Every entry in this file is a machine-learned estimate of what the listed functional would return, not a calculated or measured result. Some random noise has been added.

Checked the ML-predicted HSE06 pair binding energy for GeO2 (P3121) with substitutional Au on the Ge site sitting right next to substitutional Br on the O site (remark: all defects neutral) and got about 4.9 eV.
For the defect-pair binding energy (all species neutral, positive for attraction) of La on the W sublattice and the F adatom on neighbouring sites in monolayer WS2, ML-predicted HSE06 yields 2.23 eV.
In the ML-predicted HSE06 description of the Zn_i defect with As substituting for P as its nearest neighbour in GaP (F-43m), the pairing energy (isolated neutral defects minus neutral pair, positive if bound) is 0.6 eV.
Method: ML-predicted HSE06; property: pair binding strength (energy by which the neutral pair lies below its separate neutral constituents); structure: the 1NN complex of Fe at a site normally held by Te with Y on the Te sublattice in monolayer MoTe2; value: about 0.6 eV.
The ML-predicted HSE06 number for the complex binding energy (sum of the two neutral formation energies minus that of the neutral pair) of one Ru atom adsorbed on the sheet with the B-on-W substitution as its nearest neighbour in monolayer WS2 is 4.3 eV.
In ML-predicted HSE06, the defect-pair binding energy associated with the Ti interstitial and the Cl-on-O substitution side by side in wurtzite ZnO (remark: all defects neutral) is -0.85 eV.
